formula, space group, theory, electron effective mass [m₀]
Be1 Cl11 Cs4 Li1 Pb2, C2/c, ML-r2SCAN+rVV10, 1.04
Ag2 Ge1 S2 Se2 Zn1, Fmm2, ML-r2SCAN, 0.128
BaYNiNbO6, P1, ML-r2SCAN+U, 5.8
Ba5 F20 Ni2 Zn3, Pnma, ML-r2SCAN, 19.3